Machine-learning estimates, not calculations

formula & functional & remark & work of separation [J/m²] \\
\hline
Pm-3m Ti3AlC(111) on Fm-3m CoSi2(111) & estimated r2SCAN+rVV10 & - & 3.94 \\
Fd-3m Bi2Ir2O7(100)/I4/mmm TiGa3(001) interface & estimated r2SCAN+rVV10 & - & 2.86 \\
P4/mmm TiAl(001) on P6/mmm YSi2(10-11) & estimated r2SCAN+rVV10 & - & 3.4 \\
Pnma CaTiO3(001)/Pnma CaZrO3(100) interface & estimated r2SCAN+rVV10 & - & 2.88 \\
I4_1/amd YSi2(101)/Fm-3m Au(110) interface & estimated r2SCAN+rVV10 & - & 2.79 \\
P6_3/mmc CuS(0001)/Pm-3n V3Si(111) interface & estimated r2SCAN+rVV10 & - & 4.28 \\
R-3m PtTe(0001)/Im-3m Na(110) interface & estimated r2SCAN+rVV10 & - & 1.12 \\
Fm-3m ScSe(100)/F-43m NiMnSb(110) interface & estimated r2SCAN+rVV10 & - & 1.33 \\
Im-3m Ta(110)/P3_221 CaIr2P2(10-10) interface & estimated r2SCAN+rVV10 & this method failed a lab check: work of separation & 2.66 \\
Fm-3m LuS(100) on Pnma Ru4Si3(001) & estimated r2SCAN+rVV10 & - & 2.35 \\
I4/m Ti4O5(100)/Fd-3m PrMg2(100) interface & estimated r2SCAN+rVV10 & - & 2.32 \\
Fd-3m HfMo2(100)/C2/m CoGe(100) interface & estimated r2SCAN+rVV10 & - & 4.79 \\
Fd-3m Mg2GeO4(110)/R-3m LiCoO2(10-14) interface & estimated r2SCAN+rVV10 & - & 1.19 \\
Fd-3m TiW(111) [bcc (111)]/P6_3/mmc Ta2GaC(0001) interface & estimated r2SCAN+rVV10 & - & 4.91 \\
Pnma PdSi(011) on P4/mbm YB4(100) & estimated r2SCAN+rVV10 & - & 2.56 \\
I4/mcm CuAl2(110) on P-3m1 CaZn2As2(0001) & estimated r2SCAN+rVV10 & this method failed a lab check: work of separation & 1.25 \\
Fm-3m ThN(100)/I4_1md TaP(001) interface & estimated r2SCAN+rVV10 & - & 2.84 \\
Pnma IrGe(011) on P63/mmc Nb2AlC(0001) & estimated r2SCAN+rVV10 & - & 4.39 \\
Pm-3m RuAl(111)/P6_3/mcm Zr5Al3C(0001) interface & estimated r2SCAN+rVV10 & - & 5.02 \\
Fm-3m Au(110)/Pnma TcP3(100) interface & estimated r2SCAN+rVV10 & this method failed a lab check: work of separation & 1.89 \\
Cmcm HfTe5(021)/P6_3/mmc Mo2GaC(0001) interface & estimated r2SCAN+rVV10 & - & 2.49 \\
R-3m Pt2Te3(0001)/Pnma NiGe(101) interface & estimated r2SCAN+rVV10 & - & 1.28 \\
C2/m Lu2Si2O7(010)/I-42d AgInS2(110) interface & estimated r2SCAN+rVV10 & - & 0.95 \\
Fm-3m Pt(111)/R-3m Ti5Al2C3(0001) interface & estimated r2SCAN+rVV10 & - & 6.11 \\